1. ScPS4 bilayer: ML-r2SCAN+rVV10 (remark: this method failed a lab check) interlayer separation energy 0.23 J/m2
2. Rh(001)/Al-ended 211 MAX-type Nb2AlC(0001): ML-r2SCAN+rVV10 (remark: this method failed a lab check) work of separation (WoS) 5.5 J/m2